Estimates for ideal, clean interfaces

Ce(111)–B-terminated ZrB₂(0001) interface by ML-r²SCAN+rVV10 (remark: this method has passed no lab check, and failed one on pairs that react) -> W_sep 5.74 J/m^2
Ni(110) covered by HfSiS(001) by ML-r²SCAN+rVV10 -> W_sep 2.15 J/m^2
tetragonal GeO₂(101) covered by PbSe(111) by ML-r²SCAN+rVV10 -> W_sep 0.44 J/m^2
P21/m TaSe3(001) on Pmn21 WTe2(001) by ML-r²SCAN+rVV10 -> W_sep 0.3 J/m^2